Machine-learning estimates, not calculations

AuSn4(010) [Ccce]/LiCoO2(10-14) [R-3m] / ML-predicted r2SCAN+rVV10 (remark: this method failed a lab check: work of separation) / work of separation 0.88 J/m²
GaN(11−20) covered by CoAl(110) / ML-predicted r2SCAN+rVV10 (remark: this method failed its lab check) / work of separation 2.09 J/m²
NbSi2(10-10) [P6222]/Ca3AsN(100) [Pnma] / ML-predicted r2SCAN+rVV10 (remark: this method failed a lab check: work of separation) / work of separation 2.53 J/m²
PaN(100) [Fm-3m]/CuAu(110) [P4/mmm] / ML-predicted r2SCAN+rVV10 / work of separation 2.64 J/m²
Pt(100) [Fm-3m]/Co2FeGa(111) [Fm-3m] / ML-predicted r2SCAN+rVV10 / work of separation 4.92 J/m²
MgSb2O6(100) [P42/mnm]/SiC2N4(100) [Pn-3m] / ML-predicted r2SCAN+rVV10 / work of separation 1.14 J/m²
Ni3B(001) [Pnma]/Rh(111) [Fm-3m] / ML-predicted r2SCAN+rVV10 / work of separation 5.12 J/m²
MgF2(110) covered by Pd(001) / ML-predicted r2SCAN+rVV10 (remark: this method failed a lab check: a work of adhesion's change between two substrates) / work of separation 0.63 J/m²